Surrogate-model predictions

We ran surrogate r2SCAN+rVV10 on P63/mmc AlTi4N3(0001) on R-3 CaSnF6(11-20) (remark: this method failed a lab check: work of separation) and found that its ideal work of separation (W_sep) is 3.1 J/m^2.
We ran surrogate r2SCAN+rVV10 on Cmcm ZrGe2(010) deposited on Immm Li2PdO2(001) (remark: this method failed a lab check: work of separation) and found that its ideal work of separation (W_sep) is 1.97 J/m^2.
We ran surrogate r2SCAN+rVV10 on the Pd(001)–N-terminated Ta2N(11−21) (ε-Fe2N type) interface (remark: this method has passed no lab check, and failed one on pairs that react) and found that its separation work is 3.05 J/m^2.
We ran surrogate r2SCAN+rVV10 on the Ag(001)–Ni2Si(210) (Co2Si type) interface (remark: this method has passed no lab check, and failed one on pairs that react) and found that its separation work is 2.39 J/m^2.
When Fm-3m LaMg3(100) on P4/nmm WO3(001) is calculated with surrogate r2SCAN+rVV10 (remark: this method failed a lab check: work of separation), the ideal work of separation (W_sep) is 3.32 J/m^2.
We ran surrogate r2SCAN+rVV10 on Fd-3m YIr2(111) deposited on Pnma Ca2Ge(001) (remark: this method failed a lab check: work of separation) and found that its ideal work of separation (W_sep) is 2.29 J/m^2.
We ran surrogate r2SCAN+rVV10 on F-43m GaN(110) deposited on I-42d AgInTe2(110) and found that its ideal work of separation (W_sep) is 0.95 J/m^2.
We ran surrogate r2SCAN+rVV10 on I4/mmm VNi3(112) deposited on C2/c SnNb2O6(001) (remark: this method failed a lab check: work of separation) and found that its ideal work of separation (W_sep) is 1.99 J/m^2.
When P6/mmm Li3N(10-10) on P-3m1 Sm2O2S(01-11) is calculated with surrogate r2SCAN+rVV10, the ideal work of separation (W_sep) is 0.91 J/m^2.
We ran surrogate r2SCAN+rVV10 on Pnma SrNbO3(010) deposited on P6/mmm TaB2(0001) and found that its ideal work of separation (W_sep) is 3.03 J/m^2.
We ran surrogate r2SCAN+rVV10 on P63mc GaN(11-20) deposited on Pm-3m CsPbCl3(110) and found that its ideal work of separation (W_sep) is 0.59 J/m^2.
We ran surrogate r2SCAN+rVV10 on Pb(001) on CaTiO3(100) (orthorhombic perovskite structure) (remark: this method failed a lab check: a work of adhesion's change between two substrates) and found that its separation work is 0.41 J/m^2.